Learned estimates of DFT results for real and hypothetical materials (not simulated directly).

We ran ML-r2SCAN on Al2Ba2Te5 in Cmc2_1, #36 and found that its hole Fröhlich coupling constant is 1.97.